Learned estimates of DFT results for real and hypothetical materials (not simulated directly)

Ba5VC2S2N6 in C2/c, monoclinic | ML-r2SCAN+rVV10 | shear modulus: 22.6 GPa
Ca-Cu-Hg compound Ca2CuHg3 in Fmmm, orthorhombic | ML-DFT-r2SCAN | shear modulus: 19.3 GPa
PRbPo2O2F10 in P-1, triclinic | ML-DFT-r2SCAN | shear modulus: 9.4 GPa
SiPb4Se5 in I4/m, tetragonal | ML-r2SCAN+rVV10 | shear modulus: 27.0 GPa
scandium cobalt germanide Sc2Co3Ge5 in Cmc2_1, orthorhombic | ML-DFT-r2SCAN | shear modulus: 66 GPa
V-Mo-Pd compound V5Mo4Pd in P4/mmm, tetragonal | ML-DFT-r2SCAN | shear modulus: 65 GPa
AgMg2O(BO3) in P1, triclinic | ML-r2SCAN+rVV10 | shear modulus: 25.3 GPa
CsSiTe2 in C2/m, monoclinic | ML-r2SCAN+rVV10 | shear modulus: 6.0 GPa
MgZr2Pd9 in P4/mmm | ML-DFT-r2SCAN | shear modulus: 73 GPa
Y2B3Br in P-6m2, hexagonal | ML-DFT-r2SCAN | shear modulus: 66 GPa
silver bismuth telluride AgBiTe2 in C2/c, monoclinic | ML-r2SCAN+rVV10 | shear modulus: 17.8 GPa
Cu4GeBi in F-43m, cubic | ML-DFT-r2SCAN | shear modulus: 25.9 GPa
Na3Sr3Mg3Sc3Mo4O24 in P2, monoclinic | ML-DFT-r2SCAN | shear modulus: 80 GPa
SBiSb in P4/nmm | ML-r2SCAN+rVV10 | shear modulus: 20.1 GPa
K2BeAu2Br6Cl2 in C2/m, monoclinic | ML-r2SCAN+rVV10 | shear modulus: 5.7 GPa
Sc3U6Al3C5N5 in P-3m1, trigonal | ML-r2SCAN+rVV10 | shear modulus: 109 GPa